ML estimates for materials that may not exist (not first-principles results)

Cd on c-BN(001); ML-r2SCAN with HSE06 band edges (remark: this method failed a lab check); barrier height ΦBn: 3.15 eV
amorphous Ta₂O₅-Al₂O₃-La₂O₃ (molar ratio 46:31:23); ML-r2SCAN (remark: a learned potential made the glass); total dielectric constant (electronic + ionic): 16.7
amorphous Al₂O₃-B₂O₃-TiO₂-GeO₂ (molar ratio 39.8:16.4:25:18.8); ML-r2SCAN+rVV10 (remark: a learned potential made the glass); per-atom formation energy: -2.88 eV atom⁻¹
Ho₂Nb₂C₃ (No. 12); ML-r2SCAN; room-temperature resistivity: 40.8 μΩ cm
amorphous Al₂O₃-SiO₂-HfO₂ (molar ratio 30.7:45.8:23.5); ML-r2SCAN+rVV10 (remark: a learned potential made the glass); density: 4.06 g/cm3
amorphous SiO₂/HfO₂ with a mixed-oxide dipole layer (75% Na, 25% Ba); ML-r2SCAN (remark: a learned potential made the glass; this method failed a lab check; the HfO2 is largely crystalline); Vth shift: -1.575 V
B₄As₅P₂ (No. 14); ML-HSE06 with spin-orbit coupling where it matters, averaged at 300 K, over all directions; HSE06 mean hole effective mass mh*: 0.46 m0
amorphous Sn82Ge18 oxide; ML-r2SCAN+rVV10 (remark: a learned potential made the glass); tensile modulus: 115 GPa
CuAl₂/AlSb(110); ML-r2SCAN; areal energy density of the interface: 0.98 J/m²
lutetium niobate (No. 15), Mnᵢ defect; an ML model of the study of a defect (r2SCAN, against HSE06's band edges) (remark: further charges may be stable); ΔHf of the defect at EF = E_VBM + Eg/2 in its most favorable growth limit: 1.20 eV
Cs2LiTaO4 (Cmc21); ML-r2SCAN (remark: without LO-TO splitting); highest phonon wavenumber at q = 0 (without LO–TO splitting): 863 1/cm
ordered CdSe₀.₂₅S₀.₇₅ (No. 160), (112̄0) face; ML-r2SCAN; surface energy per unit area: 0.39 J/m²
interface of β-Al₀.₂₅In₀.₅Ga₁.₂₅O₃ with β-In₀.₅Al₁.₅O₃, pseudomorphic on β-Al₀.₇₅Ga₁.₂₅O₃(2̄01); an ML model of a dielectric-dependent hybrid + SOC (remark: this method failed a lab check); band offset VBM(β-Al₀.₂₅In₀.₅Ga₁.₂₅O₃) − VBM(β-Al₁.₅In₀.₅O₃): 0.44 eV
Mg₃WN₄ (No. 31), Pr_W defect; ML-HSE06 (remark: further charges may be stable; 4f levels left out); (-1/0) defect level above the top of the valence band: 1.77 eV
B₆MoP₂Os₄W₃ (No. 111); ML-r2SCAN (remark: without LO-TO splitting); highest phonon wavenumber at q = 0 (without LO–TO splitting): 718 1/cm
amorphous TiO₂-SiO₂-Al₂O₃ (molar ratio 57.8:31.1:11.1); ML-HSE06 (remark: a learned potential made the glass); predicted gap with tail states: 4.20 eV